At the ML-r2SCAN level, Ca21Mg7Ir24 (space group C2/m) shows a shear modulus G of 36.6 GPa. According to ML-PBEsol, hexagonal V4Cr8Cd2H4C5 (space group #187) has a shear modulus G of 121 GPa. At the ML-r2SCAN level, orthorhombic InZnRh (space group #63) shows a shear modulus G of 51 GPa. At the ML-r2SCAN+rVV10 level, Be3Hg2Si5As10 (space group I-4) shows a shear modulus G of 50 GPa.